Machine-learning estimates, not calculations

- I4/m Ti5Te4(110) on I4/mmm TiGa3(001): surrogate r2SCAN+rVV10 interface separation energy 1.54 J/m^2
- monoclinic Ba2Bi2O5(10-1) on orthorhombic KAuO2(011): surrogate r2SCAN+rVV10 interface separation energy 0.46 J/m^2
- hexagonal VB2(10-12) on cubic ZnS(100): surrogate r2SCAN+rVV10 (remark: this method failed a lab check: work of separation) interface separation energy 2.07 J/m^2
- P4/mmm CoPt(100) on Cmcm Gd3NbO7(100): surrogate r2SCAN+rVV10 (remark: this method failed a lab check: work of separation) interface separation energy 1.8 J/m^2
- tetragonal Ta4N5(100) on cubic HfO2(111): surrogate r2SCAN+rVV10 (remark: this method failed a lab check: work of separation) interface separation energy 1.54 J/m^2
- face-centered cubic Al(111) on orthorhombic AlInN2(110) [wurtzite (10-10)]: surrogate r2SCAN+rVV10 (remark: this method failed a lab check: work of separation) interface separation energy 1.94 J/m^2
- orthorhombic MoGe2(001) on cubic Li2Se(110): surrogate r2SCAN+rVV10 (remark: this method failed a lab check: work of separation) interface separation energy 0.87 J/m^2
- Fm-3m Rh(110) on Cmcm La3TaO7(100): surrogate r2SCAN+rVV10 (remark: this method failed a lab check: work of separation) interface separation energy 1.35 J/m^2
- Pm-3m PrHg(100) on P63/mmc SrCuAs(10-10): surrogate r2SCAN+rVV10 (remark: this method failed a lab check: work of separation) interface separation energy 1.64 J/m^2
- fcc Cu(100) on cubic PbTiO3(100): surrogate r2SCAN+rVV10 (remark: this method failed a lab check: work of separation) interface separation energy 1.38 J/m^2
- rhombohedral Bi2Te2Se(0001) on monoclinic BiVO4(010): surrogate r2SCAN+rVV10 interface separation energy 0.29 J/m^2
- tetragonal CuGaS2(110) on orthorhombic perovskite GdGaO3(100): surrogate r2SCAN+rVV10 interface separation energy 1.33 J/m^2